Task: estimate the ML-r2SCAN+rVV10 result for ML ZrSe2 supported on Ti2CCl2.
Answer: unrelaxed work of separation 0.2 J/m²

Task: estimate the ML-r2SCAN+rVV10 result for ML PtS2 supported on TiC (100).
Answer: unrelaxed work of separation 0.7 J/m²

Task: estimate the ML-r2SCAN+rVV10 result for monolayer PtSe2 on Ni(100).
Answer: unrelaxed work of separation 1.8 J/m²

Q: What does ML-r2SCAN+rVV10 give for ML SnS supported on VS2?
A: The unrelaxed work of separation is 0.4 J/m².